Surrogate-model predictions for known or invented materials (not simulated directly):

When a (100) slab of Mg3FeInN4 (Pbcn) is calculated with ML-DFT (r2SCAN), the ionization potential (IP) is 3.79 eV.

We ran ML-DFT (r2SCAN) on a single silicon impurity atom in omega-Hf and found that its solution energy E_sol (elemental solute reference) is -0.58 eV.

When the (0001) surface of Ag2NiCr3Sb8 (R-3m) is calculated with ML-DFT (r2SCAN), the E_vac − E_F is 4.42 eV.

When the (010) surface of CdBeS2 (Pmc21) (from the bulk band edges) is calculated with ML-hybrid DFT (HSE06), the ionization potential (IP) is 6.57 eV.

We ran ML-RPBE on a (11-1) slab of La5ZrN6 (C2/m) and found that its RPBE adsorption energy of H is -0.47 eV.

We ran ML-DFT (r2SCAN) on a (010) slab of Ca2GdSbO6 (Pc) (from the bulk band edges) and found that its ionization potential (IP) is 6.53 eV.

We ran ML-r2SCAN+rVV10 on Ga2Sb2C4N2H16S7 (C2/c) and found that its hole eff. mass is 6.2 m_e.

We ran ML-DFT (r2SCAN) on indium in cobalt at 850 K and found that its grain boundary segregation free energy is -0.67 eV.